an ML model of a learned potential gives glassy (MgO)0.788(Al2O3)0.159(Y2O3)0.018(SiO2)0.035 a specific mass of 3.01 g/cm³.

an ML model of a learned potential gives glassy (SiO2)0.539(Al2O3)0.198(MgO)0.263 a specific mass of 2.55 g/cm³.

an ML model of a learned potential predicts that amorphous Si26S74 has a specific mass of 1.79 g/cm³.

an ML model of a learned potential predicts that amorphous As29Ge24Se17S30 has a specific mass of 3.71 g/cm³.

an ML model of a learned potential predicts that glassy As10Sb15Te75 has a specific mass of 5.92 g/cm³.

an ML model of a learned potential gives glassy Ge16Se57S27 a specific mass of 3.44 g/cm³.

an ML model of a learned potential predicts that glassy Si0.56Ta0.29La0.15O1.505N0.376 has a specific mass of 4.74 g/cm³.

an ML model of a learned potential gives glassy (MgO)0.58(SiO2)0.23(SrO)0.19 a specific mass of 3.27 g/cm³.

an ML model of a learned potential predicts that glassy Ge15Si12As31Se42 has a specific mass of 4.03 g/cm³.

an ML model of a learned potential predicts that glassy (SiO2)0.527(MgO)0.275(Al2O3)0.102(La2O3)0.096 has a specific mass of 3.32 g/cm³.

an ML model of a learned potential gives glassy Ga27As65Sb8 a specific mass of 4.89 g/cm³.

an ML model of a learned potential predicts that amorphous Sb24As3Te28S45 has a specific mass of 4.55 g/cm³.